A fitted model's guesses for materials that may not exist.

With ML-r2SCAN with hybrid band edges, we obtain for an In₀.₇Al₀.₃O₀.₉₁N₀.₃₉ gate dielectric on 4H-SiC (remark: a learned potential made the glass; this method failed a lab check) an electron barrier of -1.85 eV.

Calculations on an Al₀.₉Si₀.₁O₁.₅₅ gate dielectric on single-layer tungsten diselenide with ML-r2SCAN with hybrid band edges (remark: a learned potential made the glass; this method failed a lab check) yield an electron barrier of 1.37 eV.